Approximate values from a learned model for real and hypothetical materials.

According to ML-r2SCAN shifted to the HSE06 gap, Y2Ti3O9 (I23) has a direct absorption at 589 nm of 0.0 per μm.